cubic ScAuZn2 [Fm-3m] by ML-r²SCAN => reflectivity at 650 nm 58 %
tetragonal HgSn2Bi2 [P4/mbm] by ML-r²SCAN+rVV10 => reflectivity at 650 nm 74 %
hexagonal ScAuAl [P-62c] by ML-r²SCAN => reflectivity at 650 nm 58 %
orthorhombic Sc6Ru2Bi [Immm] by ML-r²SCAN => reflectivity at 650 nm 52 %